Values estimated by a neural network for real and hypothetical materials:

Calculations on ZnAl$_{6}$GeP$_{8}$ [Pmn2$_{1}$, orthorhombic] with ML-r2SCAN meta-GGA yield an energy separation between the two lowest conduction bands of 0.0 eV.

With ML-r2SCAN+U, we obtain for NiH$_{2}$P$_{2}$O$_{7}$ [C2/m, monoclinic] an elastic modulus c$_{66}$ of 41 GPa.